formula	space group	method	stiffness coefficient c$_{33}$ [GPa]
Th3Ni2B2C3	I4/mmm	ML-r2SCAN	304
RhRuPdTa	Pmmm	ML-r2SCAN	409
Al$_3$Ir$_2$Sc	P6/mmm	ML-r2SCAN	323
PtRuMg$_4$Ge$_2$	P-6m2	ML-r2SCAN	145
PrMnTm$_3$S$_7$	P6$_3$	ML-r2SCAN and HSE06	120
TiFe4Si3	P4/mmm	ML-r2SCAN	502
Sn$_2$Pd$_2$Ir$_4$B	I4/mmm	ML-r2SCAN	341
TiAs2	C2/m	ML-r2SCAN	204